Formula; Symmetry; Functional; Absorptive part ε2 of the complex permittivity for 633 nm light
Pa₈SiAs₃Te₄; #166; ML-r²SCAN+rVV10; 8
Zr₂Pt₉Zn intermetallic; #123; ML-r2SCAN meta-GGA; 37
MgYIn intermetallic; #38; ML-r2SCAN meta-GGA; 20
zinc ruthenium aluminum germanide Zn₄RuAlGe₂; #187; ML-r2SCAN meta-GGA; 23
TbTa₂Be₁₃W₅ intermetallic; #226; ML-r2SCAN meta-GGA; 21
YMgAgAu intermetallic; #160; ML-r2SCAN meta-GGA; 8
Ag5GaZn6; C2/m; ML-r2SCAN meta-GGA; 18
MgPt₆Ga intermetallic; #38; ML-r2SCAN meta-GGA; 24
Ba₃ZrSn₂ intermetallic; #65; ML-r2SCAN meta-GGA; 15
Zr₄MoZn₃ intermetallic; #123; ML-r2SCAN meta-GGA; 22
Ba3SrAlSn4Te6; P4/nmm; ML-r2SCAN meta-GGA; 8
SrSn2Pb2; P21/m; ML-r²SCAN+rVV10; 25
NiInGa₂ intermetallic; #63; ML-r2SCAN meta-GGA; 34
BaLa₆Co₅Hg₂Sb₂; #164; ML-r2SCAN meta-GGA; 18
YPd4AgHg; I-4m2; ML-r2SCAN meta-GGA; 21
hafnium gold boride HfAuB; #63; ML-r2SCAN meta-GGA; 17
Mg₂Pd₄GaSn intermetallic; #166; ML-r2SCAN meta-GGA; 3
lanthanum nickel palladium silicide La₂NiPd₃Si₄; #115; ML-r2SCAN meta-GGA; 13
CaMg₈Ga₄ intermetallic; #139; ML-r2SCAN meta-GGA; 22
BaRhPb intermetallic; #194; ML-r2SCAN meta-GGA; 13
Sc₂SmPt₂In₃ intermetallic; #38; ML-r2SCAN meta-GGA; 20
Y₄SnCAl; #63; ML-r2SCAN meta-GGA; 15
VAu₂ZnAl intermetallic; #119; ML-r2SCAN meta-GGA; 21
YNi₂Al intermetallic; #194; ML-r2SCAN meta-GGA; 14